A fitted model's guesses for materials that may not exist (not calculations):

With ML-r²SCAN, we obtain for a neutral Ba vacancy in BaCaO2 [Fm-3m] (Ba-rich) a formation energy of 6.6 eV.
Calculations on Cd on the Te site in CdMg₃Te₄ [P4̄3m] with ML-r2SCAN with HSE06 band edges (remark: further charges may be stable) yield a transition level above valence band (+1/0) of 1.6 eV.
Calculations on a substitutional P impurity in S [P3₁21] with ML-HSE06 (remark: further charges may be stable) yield a transition level above valence band (+1/0) of 0.3 eV.
With ML-r2SCAN+U, we obtain for SiGeSe₂O₂ [P2₁2₁2₁] (at a temperature of 300 K) an isotopically pure lattice thermal conductivity of 2.9 W/(m K).
With ML-r²SCAN, we obtain for a neutral Ba-site vacancy in Hg₂NiBa₂PO₈ [Pnma] (μ_Ba at the Ba-rich limit) a formation energy of 9.3 eV.
Calculations on the (001) surface of Ru2AlZn3 [P4mm] with an ML model of the study of adsorption in HSE06+D4 (starting from r2SCAN's structures) yield an adsorption energy of O by HSE06+D4 of 0.0 eV.
With ML-LDA, we obtain for La₅CN₄ [R3̄m] a formation energy of -1.2 eV per atom.
Calculations on the Pt₃Sn(111)/corundum-structured Ga₂O₃(112̄0) interface with ML-r2SCAN+rVV10 (remark: this method failed a lab check) yield a work of separation of 1.2 J/m².